Surrogate-model predictions

- theta-Al2O3 (C2/m), Sc on Al's site next to Sn on Al's site: estimated HSE06 (remark: shallow levels aren't counted) (+1/-1) level measured from the valence band maximum 5.01 eV